Provenance: each value below was estimated by a machine-learned model emulating the named method, and none was calculated or measured. Some random noise has been added.

ML-HSE06 predicts the binding energy (drop in energy from two distant neutral defects to one neutral pair) for Ru occupying one La site paired with the Fe_i defect at nearest-neighbour distance in La2O3 (P-3m1) to be 3.1 eV.
The ML-HSE06 neutral-pair binding energy for a single H atom replacing O directly beside Si substituting for O in TiO2 (I41/amd) is -0.8 eV.
The ML-HSE06 functional places the binding energy (neutral pair relative to its separate neutral parts, positive if bound) for interstitial Cl paired with substitutional Se on the N site at nearest-neighbour distance in BN (P63/mmc) at 4.75 eV.
If ML-HSE06 is used for O on the As sublattice paired with Y substituting for B at nearest-neighbour distance in zinc-blende BAs, the resulting binding energy (energy released when two neutral defects form a neutral pair) is about 3.57 eV.
Using ML-HSE06, we find that the complex binding energy (sum of the two neutral formation energies minus that of the neutral pair) for the 1NN complex of an added B atom on top of the layer with an added C atom on top of the layer in monolayer WSe2 is about 1.5 eV.
The entry for LaAlO3 with Ag at a site normally held by La sitting right next to an interstitial Ta atom records the ML-HSE06 complex binding energy (sum of the two neutral formation energies minus that of the neutral pair) as 8.82 eV.
For the H_S substitutional defect and the Hf_W substitutional defect on neighbouring sites in monolayer WS2, the neutral complex binding energy expected from ML-HSE06 is 1.30 eV.
Evaluating the pair stabilization energy (energy saved by combining two neutral defects into a neutral complex) for one Cd atom in place of a host Al atom immediately neighbouring substitutional Au on the Al site in θ-Al2O3 with ML-HSE06 gives 1.5 eV.
Within the ML-HSE06 approximation, the defect-defect binding energy for F at a site normally held by Se immediately neighbouring a single Ti interstitial in bulk 2H-WSe2 (remark: all defects neutral) takes the value 2.4 eV.
The ML-HSE06 value of the association energy (energy released on pairing, with all species neutral) for the 1NN complex of C occupying one O site with an interstitial Pt atom in rhombohedral LaAlO3 is about 4.85 eV.
We consider Ca substituting for Zn and the Pt_i defect on neighbouring sites in zinc-blende ZnTe, for which the ML-HSE06 association energy (energy released on pairing, with all species neutral) is 0.4 eV.
